Estimates from a network trained on simulations (not simulated directly).

According to ML-r²SCAN+U, monoclinic MgMnSn(PO4)3 [Cc, #9] has a formation energy of -2.46 eV/atom.

At the ML-r²SCAN level, triclinic Lu7InTi6O24 [P1, #1] shows a predicted band gap of 3.45 eV.

At the ML-r²SCAN level, hexagonal La3Mg3Ir2Ga [P-62m, #189] shows a plasma frequency of 3.00 eV.

At the ML-r²SCAN+rVV10 level, Fm-3m Fe3Si(111) on F-43m BP(111)A, fit 3 (remark: this method failed a lab check) shows a work of separation of 4.15 J/m².

At the ML-r²SCAN+rVV10 level, cubic NaZn2Sn [Fm-3m, #225] shows a shear modulus of 12.8 GPa.

According to ML-r²SCAN, monoclinic Hg2Zr3S8 [C2/m, #12] has a formation energy of -1.25 eV/atom.

At the ML model of the study of adsorption in HSE06 (starting from r²SCAN+rVV10's structures) level, monoclinic K2CeMgS4(110) [P2/m, #10] shows an adsorption energy of S by HSE06 of 0.44 eV.

According to ML-r²SCAN+rVV10 with HSE06 band edges, monolayer WSSe (S side down) on a nickel disilicide (111) electrode (remark: this method failed a lab check) has an electron barrier of 0.54 eV.